# ML estimates for materials that may not exist

crystal	symmetry	theory	direct absorption coefficient at 589 nm [per μm]
C<sub>9</sub>H<sub>14</sub>Cl<sub>2</sub>OTi	No. 4	ML-r2SCAN+rVV10 shifted to the HSE06 gap	0.0